Surrogate-model predictions

A complex of K replacing a Hf atom and a missing Hf atom in monoclinic HfO2 was studied in surrogate HSE06, where its fixed-charge binding energy (q = -7) equals -1.08 eV.